These calculated values have been blurred a little, so none is exact

crystal	symmetry	system	method	remark	result
zinc-blende SiGe	F-43m	complex of substitutional Ga on the Si sublattice and a Ga_Si substitution, an ordered alloy	approximate HSE06	-	energy of the -1/-2 transition above the valence band top -0.08 eV
cubic diamond (C)	-	Ge_C-O_C pair	approximate HSE06	-	stabilization energy of the pair in Ge_C(0) + O_C(+2) → Ge_C–O_C(+2) 1.65 eV
bixbyite Y2O3	-	Ca on Y's site next to N on O's site	approximate HSE06	the host may rearrange around Ca_Y–N_O(+5); Ca_Y–N_O(+5) may not be converged; the host may rearrange around Ca_Y(+1)	stabilization energy of the pair in Ca_Y(+1) + N_O(+4) → Ca_Y–N_O(+5) 1.16 eV
α-quartz SiO2	-	S on the O sublattice as a nearest neighbour of an interstitial Cu atom	approximate HSE06	S_O–Cu_i(+2) is lower with its parts further apart	transition level above valence band (+2/+1) 1.47 eV
rutile TiO2	-	nearest-neighbor pair of substitutional Nb on the Ti sublattice and Al in place of one Ti atom	approximate HSE06	sensitive to the host's soft mode	binding energy (attraction positive) for Al_Ti(0) + Nb_Ti(+1) → Al_Ti–Nb_Ti(+1) -0.12 eV
zinc-blende GaSb	F-43m	Te_Sb substitutional defect next to the Si_Sb substitutional defect	approximate HSE06	-	charge-neutral pair binding energy 1.09 eV
m-HfO2	-	nearest-neighbour configuration of Ta on the Hf sublattice and Si on the Hf sublattice	approximate HSE06	-	charge-neutral pair binding energy 0.66 eV
bixbyite In2O3	-	Ti on In's site next to interstitial O	approximate HSE06	-	defect-pair binding energy for Ti_In(+1) + O_i(-2) → Ti_In–O_i(-1) 1.4 eV